Estimates, from a fitted model

Columns: ML-estimated incompressibility [GPa]; ML-estimated shear modulus G [gigapascals]; ML-estimated Debye temperature [K]; ML-estimated formation enthalpy per atom [eV/atom]
Cd1 Cl5 K3 = 17.8 9 200 -2.0
Ba3Pd2S5 = 54 24 240 -1.6
Ca1 O2 Rb2 = 41.5 18 260 -2.0
Ho1 I6 Rb3 = 10.7 5.3 110 -1.7
Cd0.99Al0.01 = 45.6 21 200 -0.02
Ti5.068Ge2.253N0.5Al0.179 = 144 80 450 -0.8
MoPtO3 = 241 80 400 -1.3
Ba3Sm2Ti3O12 = 129 72 440 -3.5
Mg0.3Mn0.7Cr2O4 = 198 72 570 -2.4
Ir0.59Ru0.41 (#225) = 332 210 460 -0.03
Gd2 Ge2 Pt1 = 104 50 270 -1.0
C1 Hf1 In1 Nb1 = 166 90 370 -0.65
In2 S9 = 15.5 10 190 -0.33
Cl1 O1 Sc1 = 42.5 28 360 -3.3
O1 Sb2 Si4 = 51 29 290 -0.38
Ge4 In12 Pr1 = 54 17 170 -0.18
LiSc0.995Cr0.005CO4 = 90 41 550 -2.7
Bi1 O1 = 72 30 190 -1.0
H11 N6 O1 Si1 (#2) = 20.2 12 410 -0.44
Im-3 Ca(MnSi3)4 = 142 110 680 -0.29
FeS1.2502Se0.0798 = 48.2 24 310 -0.55
CaFeSbF = 65 31 290 -1.8
indium(III) chloride = 13.4 7.8 170 -1.4
Fe2.0475Cd0.8775Ca0.081Mg0.069Al1.9Si3O12 (#230) = 185 90 690 -2.7
Zr0.15W0.85 = 265 120 340 -0.04
S2 Se1 = 10.8 7.3 160 0.00
Ge5 Pd8 = 154 40 260 -0.53
Zn3Sb1.99Te0.01 = 52 19 210 -0.12
Fe2NbO8Ta = 200 79 500 -2.5
Co3As2O6 = 93 40 380 -1.3
Hf2Ti4Ge3C3 = 178 110 490 -0.9
Cr1 Ni1 Ru1 = 226 110 490 0.01